Rough figures, taken from calculations and perturbed at random.

Estimated minimum segregation energy for Au-doped Pd at 800 K (approximate r²SCAN): about -0.19 eV.
If you need the ΔE_v (hole barrier) for the amorphous Nb₀.₈Ga₀.₂O₂.₃–Si interface (remark: a learned potential made the glass; this method failed its lab check), approximate r2SCAN with hybrid band edges gives about 3.9 eV.
[approximate r²SCAN] The (0/-) defect level above the top of the valence band for the Fe_Ga–Li_Ga pair in beta-gallium oxide (C2/m, no. 12) is about 0.6 eV.
Approximate HSE predicts the association energy (energy cost of separating the pair) for neutral pair from neutral constituents for the O_N–Hᵢ pair in wurtzite aluminum nitride to be about 4.01 eV.
Turning to the As_N–P_N pair in alpha-gallium nitride, the approximate HSE (+/0) defect level below the bottom of the conduction band amounts to 2.05 eV.
Entry for Br as an interstitial at the interface of GaP on Si(001) (1.69×10¹⁴ per cm²): approximate r²SCAN E_seg (relative to bulk GaP) = -0.34 eV.
The approximate HSE functional places the (0/-) defect level below the bottom of the conduction band for the v_Ge–Fᵢ pair in diamond-cubic germanium (Fd3̄m, no. 227) at -0.02 eV.
Result for As for Si in plane 3 (site 1, with 4 Si as neighbours) at a contact of amorphous Zr0.50Si0.50 on Si, sample 1, approximate r2SCAN (VASP, relaxed) level, electron injection barrier shift: -0.78 eV.
For a system consisting of the ZnTe₀.₆₈₇₅Se₀.₃₁₂₅/MgTe₀.₀₆₂₅Se₀.₉₃₇₅ heterojunction (substrate: InP(001)), the approximate HSE06 + spin-orbit coupling conduction band offset of MgSe₀.₉₃₇₅Te₀.₀₆₂₅ with respect to ZnSe₀.₃₁₂₅Te₀.₆₈₇₅ is 0.36 eV.
Evaluating the energy of the highest saddle point for an impurity jump for diffusion of tellurium-site selenium via tellurium vacancies in zinc-blende ZnTe (F4̄3m, no. 216, q=0) with approximate r²SCAN gives about 2.02 eV.
Going by approximate HSE, the association energy (energy cost of separating the pair) for neutral pair from neutral constituents for B on C's site next to O on C's site in 4H-SiC (P63mc) should be about 2.79 eV.
Modelling Ta on Hf's site next to interstitial H in HfO2 (Pca21) with approximate HSE, one finds that the association energy (energy cost of separating the pair) for neutral pair from neutral constituents is 2.9 eV.
Note that the approximate r²SCAN upper bound on the 3D migration barrier for Mo migration by the interstitial mechanism in TiO2 (P42/mnm, rutile, charge +6) (remark: r2SCAN's barrier changed by +0.97 eV from the smaller supercell to the larger, so it may not be converged in the cell's size) is 1.64 eV.
